Estimated by a model fitted to DFT

Crystal & Space group & System & Method & Remark & Result \\
\hline
zircon-type HfO$_4$Si & - & Ge on the Hf site adjacent to Na on the Hf site (Ge$_\text{Hf}$–Na$_\text{Hf}$) & ML-HSE06 & shallow levels aren't counted & transition level ε(3-/5-) measured from the VBM 5.86 eV \\
monoclinic HfO$_2$ & P2$_1$/c & Si on the O site adjacent to an O vacancy (Si$_\text{O}$–V$_\text{O}$) & estimated HSE06 & - & association energy for (Si$_\text{O}$–V$_\text{O}$)$^{×}$ formed from Si$_\text{O}$′′ + V$_\text{O}^{••}$ (positive = bound) 2.72 eV \\
monoclinic ZrO2 & P21/c & Mg on Zr's site next to Te on O's site & ML-predicted HSE06 & shallow levels aren't counted & transition level ε(0/2-) measured down from the CBM 2.68 eV \\
zinc blende GeSi & - & Si vacancy adjacent to N at an interstitial site (V$_\text{Si}$–N$_\text{i}$), atomically ordered alloy & surrogate HSE06 & shallow levels aren't counted & transition level ε(-/2-) measured down from the CBM 0.12 eV \\
wurtzite GaN & - & Mg on the Ga site adjacent to a Ga vacancy (Mg$_\text{Ga}$–V$_\text{Ga}$) & ML-HSE06 & - & association energy for (Mg$_\text{Ga}$–V$_\text{Ga}$)′ formed from Mg$_\text{Ga}$′ + V$_\text{Ga}^{×}$ (positive = bound) 0.03 eV \\
2H-MoS$_2$ & P6$_3$/mmc & Be at an interstitial site adjacent to N at an interstitial site (Be$_\text{i}$–N$_\text{i}$) & ML-HSE06 & - & association energy for (Be$_\text{i}$–N$_\text{i}$)$^{×}$ formed from Be$_\text{i}^{•}$ + N$_\text{i}$′ (positive = bound) 1.79 eV \\
α-quartz O$_2$Si & P3$_2$21 & P on the Si site adjacent to K at an interstitial site (P$_\text{Si}$–K$_\text{i}$) & ML-predicted HSE06 & - & association energy for (P$_\text{Si}$–K$_\text{i}$)$^{••}$ formed from P$_\text{Si}^{•}$ + K$_\text{i}^{•}$ (positive = bound) -1.16 eV \\
h-BN & P6$_3$/mmc & Ti on the B site adjacent to Cr at an interstitial site (Ti$_\text{B}$–Cr$_\text{i}$) & ML-HSE06 & shallow levels aren't counted & transition level ε(2+/+) measured from the VBM 1.52 eV \\
alpha-Al$_2$O$_3$ & - & Fe on the Al site adjacent to an O self-interstitial (Fe$_\text{Al}$–O$_\text{i}$) & ML-HSE06 & - & association energy for (Fe$_\text{Al}$–O$_\text{i}$)′′ formed from Fe$_\text{Al}^{×}$ + O$_\text{i}$′′ (positive = bound) 0.96 eV \\
rhombohedral LaAlO3 & R-3c & W on La's site next to a vacancy of La & estimated HSE06 & - & association energy for (W$_\text{La}$–V$_\text{La}$)$^{••}$ formed from W$_\text{La}^{•••}$ + V$_\text{La}$′ (positive = bound) 0.9 eV \\
Cu2O & Pn-3m & Ag on Cu's site next to a vacancy of Cu & ML-HSE06 & - & association energy for (Ag$_\text{Cu}$–V$_\text{Cu}$)$^{×}$ formed from Ag$_\text{Cu}^{×}$ + V$_\text{Cu}^{×}$ (positive = bound) 0.66 eV \\
HfO$_4$Zr & Pc & Hf antisite on the Zr site adjacent to P on the Hf site (Hf$_\text{Zr}$–P$_\text{Hf}$), atomically ordered alloy & ML-estimated HSE06 & shallow levels aren't counted & transition level ε(-/3-) measured from the VBM 4.92 eV \\
beta-Si3N4 & P63/m & Be on Si's site next to interstitial O & estimated HSE06 & - & association energy for (Be$_\text{Si}$–O$_\text{i}$)′′′′ formed from Be$_\text{Si}$′′ + O$_\text{i}$′′ (positive = bound) -1.53 eV \\
InP & F-43m & W diffusing interstitially, zinc-blende, q=+3 & ML-estimated HSE06 & - & migration barrier 1.78 eV \\
4H-CSi & P6$_3$mc & S on the Si site adjacent to N at an interstitial site (S$_\text{Si}$–N$_\text{i}$) & ML-estimated HSE06 & - & association energy for neutral defects (positive = bound) 2.15 eV \\
GaInO$_4$Zn & P2/m & Co at an interstitial site adjacent to Cr at an interstitial site (Co$_\text{i}$–Cr$_\text{i}$), atomically ordered alloy & ML-predicted HSE06 & - & association energy for (Co$_\text{i}$–Cr$_\text{i}$)$^{•••}$ formed from Co$_\text{i}^{•}$ + Cr$_\text{i}^{••}$ (positive = bound) -0.32 eV \\